| Compound | Space group | System | Theory | Result |
|---|---|---|---|---|
| CaSi2Sc2O8 | P-1 | - | ML-r²SCAN | C33 218 GPa |
| Mn2SiO5 | P21/c | - | ML-r²SCAN | elastic modulus 168 GPa |
| lead gold fluoride PbAu2F8 | I422 | - | ML-r²SCAN | hole DOS mass mdh 5.4 m_0 |
| copper nickel oxide CuNi4O5 | Immm | - | ML-r2SCAN+U shifted to the HSE06 gap | nc(589 nm) 2.34 |
| YC3 | Immm | - | ML-r²SCAN | density ρ 4.07 g/cm3 |
| Sc3Ni2SbMg3 | P-62m | - | ML-r²SCAN | r.m.s. Fermi speed 3.48 ×10⁵ m/s |
| HI | P63mc | - | ML-r2SCAN+rVV10 | C11 15 GPa |
| strontium copper tin germanide SrCuSn6Ge6 | P4/nmm | - | ML-r²SCAN | θ_Debye 225 K |
| Ge3Pd5 | R-3m | - | ML-r2SCAN+rVV10 | E_coh per atom 4.66 eV atom⁻¹ |
| Cu2Al2TeS3 | C2 | at a temperature of 300 K | ML-r²SCAN | median phonon group velocity (heat-carrying modes) 2.77 km/s |
| calcium bismuth telluride Ca2Bi2Te5 | P-3m1 | - | ML-r2SCAN+rVV10 and r2SCAN | electron polaron stabilization energy 12 meV |
| scandium nitride Sc7N3 | P63mc | - | ML-r²SCAN | E_coh per atom 5.54 eV atom⁻¹ |
| BaAs2O6 | P21/c | - | ML-r²SCAN | phonon contribution to the Helmholtz free energy (T = 50 K) 75.0 meV per atom |
| Hf6IrGa2 | P-62m | - | ML-r²SCAN | C12 98 GPa |
| mercury cadmium beryllium selenide HgCd2BeSe4 | I-4 | - | ML-r2SCAN+rVV10 shifted to the HSE06 gap | long-wavelength Δn 0.028 |
| Ti8O3N | C2/m | - | ML-r²SCAN | spectral reflectance R(λ) at 633 nm 52.4 % |